These calculated values have been blurred a little, so none is exact

| Formula | Space group | Case | Functional | Remark | Result |
|---|---|---|---|---|---|
| hafnium zirconate | Pc, monoclinic | Y_Hf-N_O, alloy with ordered site occupancy | approximate hybrid DFT (HSE06) | - | E_bind (positive = bound) for N_O••• + Y_Hf′ -> (N_O-Y_Hf)•• 0.31 eV |
| m-hafnium(IV) oxide | - | H_i-W_Hf | approximate hybrid DFT (HSE06) | - | E_bind (positive = bound) for neutral defects 1.72 eV |
| alpha-quartz silicon(IV) oxide | - | Va_Si-F_O | approximate hybrid DFT (HSE06) | - | charge-state transition level (0/−1) under the CBM 4.19 eV |
| sapphire (aluminum(III) oxide) | - | Va_Al-Ga_Al | approximate hybrid DFT (HSE06) | Ga_Al–v_Al(+3) can rearrange into a lower defect; Ga_Al–v_Al(+2) can rearrange into a lower defect; Ga_Al–v_Al can rearrange into a lower defect | charge-state transition level (+3/+2) referenced to the VBM 0.26 eV |
| zinc monoxide | - | Va_O-Al_Zn | approximate hybrid DFT (HSE06) | - | charge-state transition level (+3/+1) referenced to the VBM 2.09 eV |
| β-Si3N4 | P63/m | vacancy of N next to a vacancy of Si | approximate hybrid DFT (HSE06) | - | charge-state transition level (−1/−3) referenced to the VBM 2.42 eV |
| 4H-carborundum | P6_3mc, hexagonal | interstitial platinum diffusion, q = 0 | approximate hybrid DFT (HSE06) | - | migration energy in the (0 0 1) plane 1.14 eV |
| gallium mononitride | - | Va_Ga-Mg_Ga | approximate hybrid DFT (HSE06) | Mg_Ga–v_Ga(+2) can rearrange into a lower defect; the host may rearrange around Mg_Ga–v_Ga(+2); Mg_Ga–v_Ga can rearrange into a lower defect | E_bind (positive = bound) for Mg_Ga× + Va_Ga• + h⁺ -> (Mg_Ga-Va_Ga)•• 1.75 eV |
| monoclinic zirconium(IV) oxide | P2_1/c, monoclinic | Ti_Zr-Ca_Zr | approximate hybrid DFT (HSE06) | the host may rearrange around Ca_Zr–Ti_Zr(0) | charge-state transition level (0/−2) referenced to the VBM 1.1 eV |
| BN | F-43m | vacancy of B next to interstitial H | approximate hybrid DFT (HSE06) | - | E_bind (positive = bound) for neutral defects 7.29 eV |
| aluminium nitride | - | Li_Al-B_Al | approximate hybrid DFT (HSE06) | the host may rearrange around B_Al–Li_Al(+2); the host may rearrange around B_Al–Li_Al(+1) | charge-state transition level (+2/+1) referenced to the VBM 0.79 eV |
| monoclinic gallium sesquioxide | - | Zn_Ga-C_O | approximate hybrid DFT (HSE06) | - | charge-state transition level (+3/0) under the CBM 1.12 eV |